crystal  symmetry  system  method  direction-averaged surface stress (tensile positive) [N/m]
CaHo4Cu8Ir7  C2  (100) surface  ML-DFT-r2SCAN  1.61
In2SiNi6Ir6  C2/m  (100) surface  ML-DFT-r2SCAN  2.13